Within ML-r2SCAN meta-GGA, GaZnY2 (Fm-3m) is found to have a wavelength (dip in reflectance) of 446 nm.
ScCoNiIn (F-43m) was studied in ML-r2SCAN meta-GGA, where its wavelength (dip in reflectance) equals 455 nm.